Machine-learning estimates for real and hypothetical materials.

With ML-DFT (r2SCAN), we obtain for Y<sub>5</sub>MoMg<sub>2</sub> (space group No. 139) an interband contribution to ε<sub>2</sub> at 1 eV of 33.3.
With ML-DFT (r2SCAN), we obtain for PdCu<sub>2</sub> (space group No. 164) an interband contribution to ε<sub>2</sub> at 1 eV of 27.4.